To the reader: each result here is what a machine-learned model estimates the named functional would give, not a calculation or measurement. Some random noise has been added.

The ML-r2SCAN functional places the dopant segregation energy (positive if the dopant prefers the semiconductor interior to every interface site) for C on the Si sublattice at the interface of Si(001) with an overlayer of CuAl2 (relaxed from COD 9012196) (remark: an idealized interface) at -0.21 eV.
Going by ML-r2SCAN, the dopant segregation energy for the NbSi2/SiGe(110) heterointerface hosting a single Ag interstitial (remark: an idealized interface) should be -2.7 eV.
With the ML-r2SCAN functional, the segregation energy (best interface site versus semiconductor bulk, negative values favour pile-up) for an interstitial Ta atom at the interface of Ge(110) with an overlayer of Ni3Ge (remark: an idealized interface) works out to -2.86 eV.
Q: What is the ML-r2SCAN interface segregation energy (lowest-energy interface site minus semiconductor bulk site) for Zn on the Si sublattice at the interface between Gd and Si(001) (remark: an idealized interface)? A: -2.7 eV.
